formula, space group, functional, result
Nb12La3Bi, No. 47, ML-r²SCAN, interband contribution to ε_2 at 3 eV 18.9
V48ZnMo8Rh7, No. 123, ML-r²SCAN, reflectance (λ = 633 nm) 63.6 %